Estimated by a model fitted to DFT

According to surrogate HSE06, N on O's site next to interstitial vanadium (V, which isn't a vacancy) in monoclinic HfO2 (space group P21/c) (remark: shallow levels aren't counted) has a transition level ε(+1/+2) measured from the VBM of 3.03 eV. At the estimated HSE06 level, the Li_Ga-O_i complex in zinc-blende GaAs shows a fixed-charge binding energy (q = 0) of 0.86 eV. According to estimated HSE06, the nearest-neighbour configuration of B substituting for C and Y at a site normally held by C in diamond (remark: shallow levels aren't counted) has a transition level above valence band (-1/-2) of 5.1 eV. At the ML-HSE06 level, the nearest-neighbour pair of P at a site normally held by N and Al occupying one B site in cubic BN shows a pair binding energy for a Fermi level at mid-gap of -0.91 eV. At the surrogate HSE06 level, the Sn_Zn–V_Zn complex with charge -2 in zinc-blende ZnSe shows a migration barrier of 1.74 eV. At the estimated HSE06 level, the Ca_Si-F_Si complex in zinc-blende SiGe (an ordered alloy) (remark: shallow levels aren't counted) shows a (-1/-2) level measured from the valence band maximum of 1.09 eV. According to ML-predicted r2SCAN, Ta on interstitial sites carrying total charge 0 in BeO (wurtzite) has a hopping barrier for long-range diffusion of 1.43 eV. At the ML-estimated HSE06 level, the first-neighbour pair formed by a single Ga atom replacing Si and the Y-on-Si substitution in β-Si3N4 shows a binding energy (Fermi level at the valence band's top) of 0.5 eV.